Calculated results with some random noise added

Within approximate HSE06, Ca on Zr's site in m-ZrO2 (remark: the host may rearrange around Ca_Zr(0)) is found to have a transition level above valence band (0/-2) of 1.37 eV. A nearest-neighbor pair of interstitial C and P on the C site in 4H-SiC was studied in approximate HSE06 (remark: P_C–C_i(+3) has rearranged away from the named sites), where its association energy for P_C(+1) + C_i(+2) → P_C–C_i(+3) equals -1.13 eV. A complex of Lu substituting for Hf and a N_O substitution in monoclinic HfO2 was studied in approximate HSE06 (remark: the host may rearrange around Lu_Hf–N_O(+2); the host may rearrange around Lu_Hf–N_O(+1)), where its ε(+2/+1) above the valence band maximum equals 1.99 eV. Within approximate HSE06, C on O's site next to N on O's site in monoclinic Ga2O3 (remark: the host may rearrange around C_O(+2)) is found to have a binding energy (positive if they attract) (C_O(+2) + N_O(-1) → C_O–N_O(+1)) of 2.19 eV.